- a-Se42Si26S17Ge15: an ML model of a learned potential density 3.14 g/cm³
- amorphous Sc2O3-doped SiO2 (8.1 mol% Sc2O3): an ML model of a learned potential density 2.33 g/cm³
- a-Si48S31As13Sb8: an ML model of a learned potential density 3.02 g/cm³
- a-Se66Ge27Sc7: an ML model of a learned potential density 3.95 g/cm³
- amorphous Ge42Si30Te13Se15: an ML model of a learned potential density 4.39 g/cm³
- a-As38Ge25Se24Te13: an ML model of a learned potential density 4.69 g/cm³
- a-Al2O3-SiO2 (molar ratio 33.3:66.7): an ML model of a learned potential density 2.48 g/cm³
- a-Al2O3-La2O3-SiO2 (molar ratio 50.5:36.4:13.1): an ML model of a learned potential density 4.42 g/cm³